Approximate values from a learned model (not first-principles results)

formula  space group  case  method  remark  result
Eu2HoTaO6  P21/c  -  ML-DFT (r2SCAN)  without LO-TO splitting  top zone-centre optical mode 749 cm-1
intermetallic Zn2MnSn  Fm-3m, No. 225  -  ML-DFT (PBEsol)  -  bulk resistivity at room temperature 20.7 μΩ cm
ruthenium niobium telluride (Ru2NbTe6)  C2/m, No. 12  -  ML-r2SCAN+rVV10  -  unscreened plasma frequency 1.71 eV
amorphous Si58Ti22Al14La6 oxide  -  -  ML-r2SCAN+rVV10  a learned potential made the glass  E-modulus 72 GPa
amorphous As94Mg6 oxynitride with 30% N  -  -  an ML model of a learned potential  -  mass density 3.95 g/cm³
β-(AlxIn1−x)2O3 (x = 0.75)/β-Ga2O3 heterojunction grown on β-Al0.25Ga1.75O3(−201)  -  -  an ML model of a dielectric-dependent hybrid + spin-orbit coupling  this method failed a lab check  VBO (β-Al1.5In0.5O3 − β-Ga2O3) -0.03 eV
amorphous Al69Ti22Sb9 oxide  -  -  ML-DFT (r2SCAN)  a learned potential made the glass  ΔEf -2.97 eV atom⁻¹
bismuth lead oxide (Bi2Pb2O7)  C2/m, No. 12  Al_Pb  ML-hybrid DFT (HSE06)  further charges may be stable  acceptor level (0/-1) above Ev 0.54 eV